Hf2AgSb(0001) (P6_3/mmc) by an ML model of the study of adsorption in HSE06+D4 (starting from r²SCAN's structures) -> HSE06+D4 adsorption energy of chlorine -3.00 eV
La3NiGaSe7 (P3), temp. 300 K by ML-r2SCAN -> k_L (no isotope scattering) 1.00 W m-1 K-1